Estimates for ideal, clean interfaces

Within ML-predicted r²SCAN+rVV10, F-43m ZnTe(100) on Pa-3 RuSe2(100) is found to have a work of separation of 0.99 J/m².

Within ML-predicted r²SCAN+rVV10, a Rb₂HgO₂ (001)/LiCoO₂ (101̄4) stack is found to have a work of separation of 0.33 J/m².

a Ru (0001)/TiAl (001) stack was studied in ML-predicted r²SCAN+rVV10, where its work of separation equals 5.85 J/m².

Pm-3m LaB6(111) on P63/mmc K3P(0001) was studied in ML-predicted r²SCAN+rVV10 (remark: this method failed a lab check: work of separation), where its work of separation equals 0.99 J/m².